Estimated by a model fitted to DFT

Calculations on a nearest-neighbor pair of interstitial N and a W atom occupying a Mo site in bulk 2H-MoS2 with surrogate HSE06 yield a binding energy (positive if they attract) (Fermi level at the valence band's top) of 0.09 eV.

Calculations on a nearest-neighbor pair of a Cr atom at an interstitial site and W substituting for Hf in HfZrO4 (Pc) (an ordered alloy) with surrogate HSE06 yield a reaction energy gain for W_Hf(+2) + Cr_i(+4) → W_Hf–Cr_i(+6) of -0.68 eV.

Calculations on Bi on C's site next to interstitial Mn in 3C-SiC with surrogate HSE06 yield a binding energy for Bi_C(0) + Mn_i(0) → Bi_C–Mn_i(0) of 0.58 eV.

With surrogate HSE06, we obtain for N at an interstitial site and substitutional Ta on the Zr site side by side in monoclinic ZrO2 a defect-pair binding energy for Ta_Zr(+1) + N_i(-2) → Ta_Zr–N_i(-1) of 0.68 eV.

With estimated HSE06, we obtain for the Hf monovacancy and the Re_Hf substitutional defect side by side in polar orthorhombic HfO2 a binding energy when E_F lies at mid-gap of 1.6 eV.

With estimated HSE06, we obtain for the 1NN complex of substitutional S on the Si site with substitutional Ga on the Si site in SiGe, ordered as zinc blende (the real alloy is random) a binding energy (positive if they attract) (Fermi level at the valence band's top) of 0.63 eV.

Calculations on one Si atom in place of a host Al atom in the first coordination shell of S occupying one O site in α-Al2O3 with estimated HSE06 yield a binding energy of the neutral pair of 0.8 eV.

With surrogate HSE06, we obtain for a Na atom at an interstitial site beside a Ge vacancy in Ge-I a binding energy (positive if they attract) (v_Ge(-4) + Na_i(+1) → v_Ge–Na_i(-3)) of 1.51 eV.

With estimated HSE06, we obtain for a complex of Li replacing a Ga atom and substitutional W on the Ga sublattice in beta-Ga2O3 (C2/m) a pair binding energy (Li_Ga(-2) + W_Ga(+3) → Li_Ga–W_Ga(+1)) of 2.78 eV.

With estimated HSE06, we obtain for the Hf_Si-Te_O pair in α-quartz SiO2 a binding energy (positive if they attract) (Hf_Si(0) + Te_O(+1) → Hf_Si–Te_O(+1)) of 1.07 eV.

Calculations on a complex of F at an interstitial site and one Hf atom in place of a host Zn atom at nearest-neighbour separation in InGaZnO4 (P2/m) (an ordered alloy) with ML-estimated HSE06 yield a charge-conserving binding energy for Hf_Zn(+2) + F_i(-1) → Hf_Zn–F_i(+1) of 1.04 eV.

With estimated HSE06, we obtain for the 1NN complex of the Co interstitial with the Sb-on-Ti substitution in rutile TiO2 a binding energy evaluated at the host's own trapped hole's level of -0.1 eV.

With ML-HSE06, we obtain for Bi on C's site next to O on C's site in diamond a complex binding energy for total charge 0 of 5.08 eV.

With estimated HSE06, we obtain for fluorine on the oxygen site next to a Ga_O substitution in bixbyite Y2O3 a binding energy (positive if they attract) (Fermi level at mid-gap) of 0.24 eV.

Calculations on interstitial vanadium neighboring a zirconium dopant on an indium site in bixbyite In2O3 (No. 206) with ML-predicted HSE06 hybrid DFT yield a binding energy (neutral pair from neutral constituents, positive means attraction) of -0.32 eV.

With ML-estimated HSE06, we obtain for Hf at a site normally held by Ga immediately neighbouring the P-on-N substitution in wurtzite GaN (P63mc) a defect-pair binding energy for Hf_Ga(+1) + P_N(0) → Hf_Ga–P_N(+1) of -0.22 eV.